These calculated values have been blurred a little, so none is exact.

Question: For F on O's site next to Hf on Al's site in alpha-Al2O3 (R-3c), what is the minimum computed energy of the pair at 3.22 Å relative to the pair at its shortest separation (total charge +2) in approximate r2SCAN meta-GGA? Answer: about -0.25 eV.
Our approximate HSE06 hybrid DFT estimate of the [0 0 1] migration barrier for Be migration by the interstitial mechanism in Si2N2O (Cmc21, orthorhombic, charge +2) is 1.19 eV.
Question: For the N_O-V_La associate in rhombohedral LAO, what is the binding energy Eb (Fermi level at the conduction band minimum, positive if bound) in approximate HSE06 hybrid DFT? Answer: about -0.59 eV.
In approximate r2SCAN+rVV10 with HSE06 band edges, the ΔEv (PdSe2 relative to WSTe) associated with a WSTe/PdSe2 van der Waals heterostructure (remark: this method failed a lab check: barrier for holes) is -1.3 eV.
For Fm-3m Co2FeAl(110) on Pnma PbBi2S4(001) (remark: this method failed a lab check: work of separation), the ideal work of separation (W_sep) at the approximate r2SCAN+rVV10 level of theory is 2.2 J/m2.
At the approximate r2SCAN (Ansatz, on a learned potential's structure, mesh ang: 32) level, the energy of segregation per defect for the C-decorated Σ17(530) boundary in Cu (interstitial position 1) is about -0.7 eV.
The approximate r2SCAN meta-GGA number for the binding energy Eb (N_O (q = -1) + F_i (q = -1) ⇌ (N_O-F_i) (q = -2), positive if bound) of the N_O-F_i associate in monoclinic hafnia (P2_1/c) (remark: N_O–F_i can rearrange into a lower defect; F_i can rearrange into a lower defect) is about 0.06 eV.
The entry for B for Ge in the film (site 1, with 1 Ti and 4 Ge as neighbours) at a contact of amorphous Ti0.33(Si,Ge)0.67 on Si0.5Ge0.5, sample 2 records the approximate HSE06 + spin-orbit coupling (Ansatz) ΔE_seg (bulk reference) as about 0.01 eV.
